Ru alloyed with Sb (T = 600 K); ML-r2SCAN; free energy of grain boundary segregation: -0.78 eV
hexagonal Y$_{3}$PdGa$_{3}$Sn$_{2}$ in P$\bar{6}$2m, one gallium and one tin atom with their lattice sites swapped, charge: 0; ML-r2SCAN; formation energy of a pair of neighbouring anti-site defects: 0.28 eV